{"formula": "BaSr2MgSi2O8", "sg": "P-3m1", "case": "neutral Ba vacancy, Ba-rich", "xc": "ML-DFT-r2SCAN", "defect formation enthalpy ΔHf [eV]": 10.35}
{"formula": "Ca3BSbN2", "sg": "Pm-3m", "case": "neutral N vacancy, N-rich", "xc": "ML-r²SCAN+rVV10", "defect formation enthalpy ΔHf [eV]": 4.00}
{"formula": "monoclinic Yb2CuB8O16", "sg": "No. 15", "case": "neutral point defect V_Cu, at the Cu-rich extreme", "xc": "ML-DFT-r2SCAN", "defect formation enthalpy ΔHf [eV]": 3.79}
{"formula": "Ti4NbAl17Fe", "sg": "I4cm", "case": "neutral Ti vacancy, Ti-rich", "xc": "ML-DFT-r2SCAN", "defect formation enthalpy ΔHf [eV]": 2.15}
{"formula": "tetragonal CaPtAgGa2", "sg": "No. 129", "case": "neutral point defect V_Ca, at the Ca-rich extreme", "xc": "ML-DFT-r2SCAN", "defect formation enthalpy ΔHf [eV]": 3.35}
{"formula": "monoclinic BiHgSbS4", "sg": "No. 12", "case": "neutral point defect V_S, at the S-rich extreme", "xc": "ML-r²SCAN+rVV10", "defect formation enthalpy ΔHf [eV]": 1.23}
{"formula": "orthorhombic Ru2ZnB2", "sg": "No. 65", "case": "neutral point defect V_B, at the B-rich extreme", "xc": "ML-DFT-r2SCAN", "defect formation enthalpy ΔHf [eV]": 0.12}
{"formula": "tetragonal Y4SiSe3", "sg": "No. 139", "case": "neutral point defect V_Se, at the Se-rich extreme", "xc": "ML-DFT-r2SCAN", "defect formation enthalpy ΔHf [eV]": 4.62}
{"formula": "orthorhombic SrGaSi2Ni2Ag4", "sg": "No. 63", "case": "neutral point defect V_Ni, at the Ni-rich extreme", "xc": "ML-DFT-r2SCAN", "defect formation enthalpy ΔHf [eV]": 1.40}
{"formula": "triclinic TiMn3V3CrC6", "sg": "No. 1", "case": "neutral point defect Vac_Ti, at the Ti-rich extreme", "xc": "ML-DFT-r2SCAN", "defect formation enthalpy ΔHf [eV]": 4.53}
{"formula": "tetragonal Ag2SnZnO4", "sg": "No. 82", "case": "neutral point defect V_O, at the O-rich extreme", "xc": "ML-DFT-r2SCAN", "defect formation enthalpy ΔHf [eV]": 2.25}
{"formula": "ScCu2Si3", "sg": "C2/m", "case": "neutral Si vacancy, Si-rich", "xc": "ML-DFT-r2SCAN", "defect formation enthalpy ΔHf [eV]": 0.80}